zinc metasilicate (ZnSiO3) (C2/c), interstitial sodium atom by an ML model of the study of a defect (r²SCAN, against HSE06's band edges, with one trapped carrier's self-interaction removed) (remark: further charges may be stable) -> formation energy of the defect with the Fermi level at mid-gap, under growth conditions that favour it 0.62 eV
Al0.125Ga0.875Sb/Cd0.6875Mg0.3125S0.75Te0.25 on GaSb(001) by ML-HSE06 with spin–orbit coupling (remark: this method failed a lab check) -> conduction band discontinuity ΔE_c (positive if higher in Cd0.6875Mg0.3125S0.75Te0.25) -0.38 eV
MoLa2C2 (P42/mnm), (001)-oriented surface by an ML model of the study of adsorption in HSE06+D4 (starting from r²SCAN's structures) -> H adsorption energy (HSE06+D4) -1.00 eV
GaCsC9SbTe (Cm), (101)-oriented surface by ML-r²SCAN+rVV10 -> vacuum work function 3.81 eV
Zn4Al4TbLa (Cmmm) by ML-r²SCAN -> bulk modulus 83 GPa
PtSe2 monolayer supported on Sc(0001) by ML-r²SCAN+rVV10 -> unrelaxed separation energy per unit area 3.81 J/m^2
a-Zr0.65Ba0.35O1.65 by ML-r²SCAN with HSE06's shift (remark: a learned potential made the glass; this method failed a lab check) -> predicted E_Tauc 5.22 eV
amorphous Co63P9Si20Zr8 by ML-r²SCAN (remark: a learned potential made the glass) -> material density 7.44 g/cm^3